Output of a DFT surrogate

| formula | symmetry | case | functional | remark | result |
|---|---|---|---|---|---|
| ordered Hf0.5Zr0.5O2 | P21/c, monoclinic | - | ML-r2SCAN+U and HSE06 | - | static dielectric constant 29 |
| CdBi8Pd3F32 | P21, monoclinic | - | ML-HSE06 | - | estimated band gap 3.9 eV |
| Pnma TiSi (001) with a P63mc PbI2 (0001) [4H polytype] overlayer | - | - | ML-r2SCAN+rVV10 | this method failed a lab check | work of separation 0.4 J/m² |
| amorphous Si67La25Ti8 oxynitride with 33% N | - | - | an ML model of a learned potential | - | density 3.8 g/cm³ |
| Sc4GeSe3 | R-3m | (0001) surface | ML-r2SCAN+rVV10 | - | work function 4.4 eV |
| BaHo2ZnO5(110) slab | Pnma, orthorhombic | - | ML-r2SCAN | - | surface energy 1.2 J/m² |
| amorphous (In2O3)0.439(GeO2)0.417(SnO2)0.144 | - | - | ML-r2SCAN+rVV10 | a learned potential made the glass | density 6.2 g/cm³ |
| amorphous Bi63Ge8Se29 | - | - | ML-r2SCAN+rVV10 | a learned potential made the glass | formation energy -0.1 eV/atom |
| molybdenum tribromide | P63/mcm, hexagonal | at T = 300 K | ML-r2SCAN+U+rVV10 | - | isotopically pure lattice thermal conductivity 4 W/(m K) |
| In0.25Ga0.75As0.375P0.625/AlxGa1−xAs (x = 0.4375) heterostructure, coherently strained to (001)-oriented GaAs | - | - | ML-HSE06+SOC | this method failed a lab check | hole barrier from the first layer into the second 0.0 eV |
| amorphous Si11Sb26S63 | - | - | an ML model of a learned potential | - | density 3.2 g/cm³ |
| FeGeSi30 | P1, triclinic | interstitial H atom (H_i) | an ML model of the study of a defect (r2SCAN, against HSE06's band edges) | further charges may be stable | defect's formation energy in mid-gap, under the growth that favours it 1.1 eV |
| Cr3In2Cu6O7 | Pbam, orthorhombic | - | ML-r2SCAN | - | formation energy -1.2 eV per atom |
| amorphous Te85Se15 | - | - | ML-r2SCAN+D3 | a learned potential made the glass | formation energy 0.1 eV/atom |
| crystalline Mo3WC4 on amorphous HfO2 with 4.5 O/nm² between them | - | - | ML-r2SCAN | a learned potential made the glass; this method failed a lab check | effective work function 4.4 eV |
| SrMg2P2 | P-3m1, trigonal | Sr-on-Mg antisite (SrMg), growth conditions most conducive to defect formation | ML-r2SCAN with HSE06 band edges | further charges may be stable | formation energy with Fermi level in mid gap 1.1 eV |
| HfPt3 on BeTe(110) | - | - | ML-r2SCAN with HSE06 band edges | this method failed a lab check | electron barrier 1.8 eV |
| Cu3Au (111) deposited on Ta-terminated Ta2B (001) | - | - | ML-r2SCAN+rVV10 | this method failed a lab check | work of separation 4.1 J/m² |
| HgSnBi2 | P4/mmm, tetragonal | Bi diffusing interstitially, path: the easiest | ML-r2SCAN+rVV10 on a learned potential's paths | - | migration barrier 0.1 eV |
| ScCrF5 | P4/nmm, tetragonal | - | ML-r2SCAN+U | - | shear modulus 35 GPa |
| Sb3O4Cl | P4/nnc, tetragonal | - | ML-r2SCAN | - | shear modulus 21 GPa |
| YRhCa | Pnma, orthorhombic | neutral Y vacancy defect (VY), Y-rich | ML-r2SCAN | - | formation energy 2.6 eV |
| CuLaTeSe(221) slab | Cc, monoclinic | - | ML-r2SCAN+rVV10 | - | surface energy 0.6 J/m² |
| Sr3Ga3SbSi2O14 | P321, trigonal | Mn at the Si position (MnSi) | ML-HSE06 | further charges may be stable | transition level above valence band (+1/0) 1.1 eV |